formula & symmetry & case & method & remark & result \\
\hline
CoSiPt10C3 & P31m & neutral missing platinum atom (VPt), Pt-rich regime & ML-r²SCAN & - & defect formation enthalpy ΔH_f 0.57 eV \\
BaLaGe & P4/nmm & - & ML-r²SCAN & - & bulk modulus K 30.3 GPa \\
Na(NH3)I(103) surface & P2_1/m & from the bulk band edges & ML-HSE06 & - & E_vac − E_VBM 6.31 eV \\
ScCuIn2 & Cmcm & - & ML-r²SCAN & - & bulk modulus K 85 GPa \\
amorphous Si73La27 oxynitride with 7% N & - & - & an ML model of a learned potential & - & dens. 3.50 g/cm3 \\
KTaO3/Sr0.5Pb0.5Hf0.75Ge0.25O3 on LSAT(001) & - & - & an ML model of a dielectric-dependent hybrid + SOC & this method failed a lab check & valence-band edge of KTaO3 above that of Sr0.5Pb0.5Hf0.75Ge0.25O3 -1.26 eV \\
LiNbO3 & R3c & Rh on Li's site & ML-r²SCAN with HSE06 band edges & further charges may be stable & transition level ε(+1/0) measured from the VBM 4.12 eV \\
Rb4SnPbBr6Cl2 & C2/m & - & ML-r²SCAN+rVV10 & - & average electron effective mass 0.56 mₑ \\
La3BO7 & Cmcm & (130) surface & ML-r²SCAN+rVV10 & - & E_surf 0.77 J m⁻² \\
Zr2CoCuSn2 & P-4m2 & - & ML-HSE06 & - & predicted band gap E_g 0.51 eV \\
Zn5Hf2Ga & Pbam & - & ML-r²SCAN & - & predicted band gap E_g 0.00 eV \\
cubic Pd(111) contact to orthorhombic Ba2ZnBi2(110) & - & - & ML-r²SCAN+rVV10 with HSE06 band edges & this method failed a lab check & electron injection barrier 0.17 eV \\